Values estimated by a neural network for known or invented materials

When cubic TiCo<sub>29</sub>Ni<sub>4</sub>Ru [No. 216] is calculated with ML-DFT-r2SCAN, the logarithmic volume derivative of the magnetic moment is 0.60.

When trigonal GeAt<sub>2</sub> [No. 164] is calculated with ML-r2SCAN+rVV10, the specific heat at constant volume at 298 K is 0.154 J g⁻¹ K⁻¹.

When tetragonal AgAuIn<sub>2</sub>S<sub>4</sub> [No. 121] is calculated with ML-DFT-r2SCAN, the r2SCAN gap without SOC is 0.18 eV.

When DyPd7Au4 [P4/mmm] is calculated with ML-DFT-r2SCAN, the resistivity–mean free path product along the best axis is 15.1 ×10⁻¹⁶ Ω m².